{"formula": "triclinic C₇H₁₄Br₂N₄O₂Mg", "sg": "P1̄", "xc": "ML-r2SCAN+rVV10 shifted to the HSE06 gap", "refractive index at long wavelengths": 1.67}